1. Hf$_3$TiAlZn$_8$Ga$_3$ (P4/mmm): ML-r²SCAN maximum plasma frequency 4.77 eV
2. SrAl$_4$Si$_2$O$_{10}$(OH)$_2$ (Cc): ML-r2SCAN + spin-orbit coupling E$_g$ (r2SCAN+SOC) 5.56 eV